Estimated by a model fitted to DFT

Q: What does ML-r2SCAN+rVV10 give for trigonal GeO2(10-10) deposited on monoclinic ZrS3(001)?
A: The separation work is 0.24 J m-2.